ML-r2SCAN meta-GGA gives a gamma-LiIO₃(110) slab (from the bulk band edges) an E_vac − E_VBM of 7.03 eV.

ML-r2SCAN meta-GGA gives the Be_Zn–Zn_Be double antisite in trigonal BeZn₇O₈ (P3m1) (charge: 0) a formation energy of a close antisite pair of -0.14 eV.

ML-r2SCAN+rVV10 predicts that rhombohedral Ga₂O₃(0001) on cubic ZnGa₂O₄(110) (remark: this method failed a lab check) has an interfacial work of separation of 1.91 J/m2.

ML-r2SCAN meta-GGA gives non-crystalline Co₆₄Ga₂₇B₉ (at.%) (remark: a learned potential made the glass; the modulus is about 15% above a fully relaxed glass's) a modulus of elasticity of 135 GPa.

ML-r2SCAN+rVV10 with HSE06 band edges predicts that La on Ga's site in Ba2LaGaSe5 (P-1) (remark: further charges may be stable) has a donor level (+1/0) above Ev of 0.38 eV.

ML-r2SCAN meta-GGA gives the neutral C vacancy in hexagonal Ti₄InC₂ (P6₃/mmc) (C-rich) a formation energy of 3.50 eV.

ML-r2SCAN+rVV10 with HSE06 band edges gives a film of δ-Ni₂Si(001) on tetragonal CdSnAs₂(110) (remark: this method failed a lab check) an n-type Schottky barrier height of -0.34 eV.

ML-r2SCAN meta-GGA gives trigonal Sr₂Y₂O₅ (P-3m1) a modulus of rigidity (G) of 46.8 GPa.